Estimates, from a fitted model

For each compound: ML-estimated enthalpy of formation [eV/atom]; ML-estimated Debye temperature [kelvin]; ML-estimated polycrystalline shear modulus [GPa]
MgZn₄Te₇S₂ -0.54 220 21
Co2W3S8 -0.72 300 47
CeInCo -0.43 230 33
FeCo₀.₂₉Pt₀.₇₁ -0.19 310 78
Cr₂AlN₃ -0.97 780 160
TeCd₁₃ (Fm3̄c, no. 226) -0.07 170 18
K2NaLuCl6 -2.42 210 11
Ni₂MoSe₂O₁₁ -1.19 390 37